Estimated by a model fitted to DFT

Formula & Symmetry & Case & Functional & Remark & Result \\
\hline
sinoite (disilicon dinitride oxide) & - & P_{O}-C_{O} & ML-estimated HSE & - & binding energy (positive if they attract) (Fermi level at the valence band's top) 1.37 eV \\
wurtzite zinc oxide & P63mc & S_{O}-P_{Zn} & surrogate HSE & - & binding energy (positive if they attract) (Fermi level at the conduction band's bottom) 0.29 eV \\
α-quartz silica & - & O_{i}-Cu_{i} & ML-estimated HSE & shallow levels aren't counted & transition level below conduction band (+2/+1) 7.04 eV \\
hexagonal lanthanum oxide & - & Sr_{La}-In_{La} & estimated HSE & - & binding energy (positive if they attract) (between neutral defects) 0.35 eV \\
α-quartz germanium dioxide & - & v_{Ge}-Ti_{Ge} & estimated HSE & - & binding energy (positive if they attract) (between neutral defects) 1.07 eV \\
MgO & Fm-3m & Ti on Mg's site next to Ti on Mg's site & ML-estimated HSE & - & binding energy (positive if they attract) (Fermi level at the valence band's top) -1.71 eV \\
CuAu-I ordered InGaAs2 & - & Fe_{In}-C_{In}, compositionally ordered alloy & ML-predicted HSE & shallow levels aren't counted & transition level above valence band (+1/0) 0.16 eV \\
cubic ZnS (zinc sulfide) & F-43m & interstitial Sb (Sb_{i}) diffusion, zinc-blende, net charge 0 & ML-r²SCAN & - & migration barrier 0.65 eV \\